Machine-learning estimates, not calculations

- polar orthorhombic HfO2, Cd on Hf's site next to Mg on Hf's site: ML-estimated HSE06 (remark: shallow levels aren't counted) 0/-1 level relative to the VBM 1.15 eV
- monoclinic ZrO2, O_i interstitial beside a K interstitial: estimated HSE06 (remark: shallow levels aren't counted) transition level for +1/-1 relative to the VBM 2.17 eV